Estimates, from a fitted model

Columns: ML-estimated volume per atom [Å³]; ML-estimated Debye characteristic temperature [K]; ML-estimated bulk modulus K [GPa]
CoH2S2O8 (P21/c) 10.92 422 42.3
La3CsF10 16.35 295 63
RbI0.98Cl0.02 (Fm-3m) 49.0 108 11.4
Na4Gd2Mn2Si4O15 12.70 460 93
TbGaSb2 25.2 239 71
Gd12V5Bi 26.9 196 48.3
Rb2NH5O6 12.56 245 18.5
K3Mg8N2F13 12.56 553 78
ClO4Ru3 12.23 393 165
Ca5Ge2SiO11 13.55 471 94
Ca8Zn4As3P5 22.9 369 56
KRbGe4Pt2I2O10 19.06 234 39.8
LaH4P4NO12 12.14 378 41.2
Cs2ZrCdF8 17.98 247 38.8
Ba2CoN2Cl 22.6 227 45.6
NaCu3S2ClO9 12.66 373 54
Ho2.91Sm0.09AlC 22.4 323 85
Er2Ge5Ir3 17.55 266 153
CsYbZnCd3Se6 28.1 171 35.1
RbCN5Cl 16.94 228 16.7
Rb2Ba3Te3O9F2 19.87 220 34.5
GaAsH4N2O4 10.31 375 32.6
GeH4S2O10 10.38 404 33.3
Tb3Ni29Co4Ge10 12.57 350 167
ErRu2Pb3O9 13.84 284 101
TmAgS2 21.9 223 65
Y11Ir4 26.6 197 66
LaSn2Ag2 (I4/mmm) 24.0 221 69
Li4Al3Ge3BrO12 13.78 477 77
SrCaH2B5O10F (P1) 9.74 529 80
RbDy2Li3S5 (Cmcm) 21.9 297 43.6
SrMg5O6 10.78 714 137